Estimates, from a fitted model

# ML-estimated Debye temperature [K]; ML-estimated linear expansion coefficient [10⁻⁶/K]; ML-estimated shear modulus [GPa]; ML-estimated mean atomic volume [Å³]; ML-estimated bulk modulus [GPa]
PPt = 266, 8.5, 58, 15.7, 190
Sr3Yb2Cr2Ni6Sb12 = 234, 15.1, 36.1, 22, 74
Be2Ge0.08Si0.92O4 = 912, 5.2, 100, 8.9, 200
Zr3.31Pt0.69 = 246, 9.2, 38.1, 21, 120
SbTeF = 161, 21.0, 12.8, 25, 27
PrIn9Sb3Ru4 = 239, 12.3, 45.2, 22, 90
Nb0.97Ir0.03 = 275, 7.5, 37.2, 17.9, 180
Ta7.6Ni1.4P4 = 351, 7.7, 118, 15.0, 240
Pr3ZnO [Imma, orthorhombic] = 236, 12.7, 31.9, 24, 68
SiZnZr = 496, 10.7, 87, 16.6, 120
La1.6Gd0.4NiO4 = 388, 12.5, 70, 13.1, 140
Na2HBi = 175, 32.6, 10.2, 24, 19
Ti5As3 = 378, 11.6, 70, 16.1, 130
Ba3ErNi2O9 = 361, 11.6, 48.4, 14.0, 110
TbRhSi = 331, 10.8, 62, 18.0, 130
LuSi2Os3 = 323, 7.3, 102, 15.3, 240
Ni4Sb9.6Sn2.4 [Im-3] = 238, 12.8, 40.4, 23, 80
LuTlAu4 = 152, 16.4, 28.0, 19.2, 110
NiN6 = 337, 24.1, 19.3, 12.9, 23
MgNi2P2 = 414, 13.7, 60, 13.2, 130
ScZnCo2 = 404, 13.0, 61, 13.8, 140
YbCu4Pd = 288, 15.0, 43.7, 14.6, 120
Zr5Cd4 = 261, 11.8, 41.4, 22, 90
Nb4.77Te3.96S0.04 = 255, 11.7, 42.4, 22, 80
Ba2Nb2HfCo6O15 = 401, 10.0, 55, 12.6, 130
FePd2Pt2 = 275, 12.1, 72, 14.4, 220
SmFeAl2 = 329, 12.8, 43.3, 18.2, 90
ZnYSb = 296, 14.8, 42.3, 23, 66
LiFeSb = 261, 21.2, 27.9, 17.6, 49
BaBi2Pt5 = 168, 11.5, 32.8, 21, 110
Sr2ScGaO5 = 459, 9.8, 59, 14.2, 120
AgCl0.75F0.25 = 147, 28.8, 7.6, 20, 47